Estimated by a model fitted to DFT

When Si on the Ga site beside Na in place of one Ga atom in zinc-blende GaP is calculated with ML-HSE06, the binding energy in the neutral charge state is 2.65 eV.

We ran ML-estimated HSE06 on interstitial Li beside a Cu_i interstitial in monoclinic HfO2 (space group P21/c) and found that its binding energy of the neutral pair is 1.39 eV.

We ran estimated HSE06 on the Hf_Zn-C_i pair in zinc-blende ZnS and found that its binding energy when E_F lies at the valence band's top is -1.42 eV.

When Ca_Ge bound to a nearest-neighbour Ge vacancy, q = +2 in Ge (diamond-cubic) is calculated with ML-estimated r2SCAN, the activation energy for migration is 1.75 eV.

We ran ML-HSE06 on I on N's site next to interstitial O in Si2N2O (space group Cmc21) (remark: shallow levels aren't counted) and found that its transition level above valence band (+1/0) is 1.96 eV.

We ran ML-r2SCAN on Cd_Zr bound to a nearest-neighbour Zr vacancy in ZrN (rock-salt) and found that its energy barrier for diffusion (excluding formation) is 3.48 eV.

When Ca in place of one Zr atom paired with Sc in place of one Hf atom in HfZrO4 (space group Pc) (an ordered alloy) is calculated with ML-HSE06 (remark: shallow levels aren't counted), the transition level above valence band (-1/-3) is 1.51 eV.

When the C_O-Lu_Al pair in θ-Al2O3 is calculated with surrogate HSE06 (remark: shallow levels aren't counted), the transition level below conduction band (+4/+3) is 5.28 eV.

When aluminum replacing a hafnium atom paired with a Cd_Hf substitution in HfSiO4 (space group I41/amd) is calculated with ML-HSE06 (remark: shallow levels aren't counted), the E(+1/0) − E_VBM is 0.3 eV.

We ran ML-HSE06 on the N_C-Sc_C pair in 4H-SiC and found that its complex binding energy, N_C(+1) + Sc_C(-1) → N_C–Sc_C(0) is 0.88 eV.

When Sr substituting Y and migrating via a Y vacancy in the -4 charge state in Y2O3 (bixbyite) is calculated with ML-r2SCAN, the energy barrier for diffusion (excluding formation) is 2.65 eV.

We ran estimated r2SCAN on vacancy-mediated Sc_Ga (V_Ga partner), q = -1 in zinc-blende GaSb and found that its energy barrier for diffusion (excluding formation) is 1.69 eV.

When a complex of a single In atom replacing Zr and one Ca atom in place of a host Zr atom at nearest-neighbour separation in monoclinic ZrO2 is calculated with estimated HSE06, the binding energy of the -1 complex is 0.57 eV.

When the 1NN complex of Ga at a site normally held by Zn with a vacancy on the Ga sublattice in InGaZnO4 (space group P2/m) (an ordered alloy) is calculated with ML-predicted HSE06 (remark: shallow levels aren't counted), the +1/-2 level, VBM-referenced is 1.33 eV.

We ran ML-estimated HSE06 on a nearest-neighbor pair of an O interstitial and Li at a Mg site in rock-salt MgO (remark: shallow levels aren't counted) and found that its 0/-1 level relative to the VBM is 1.43 eV.

When interstitial Cr next to Co at an interstitial site in α-quartz GeO2 (space group P3121) is calculated with ML-predicted HSE06 (remark: shallow levels aren't counted), the E(+2/+1) − E_VBM is 3.09 eV.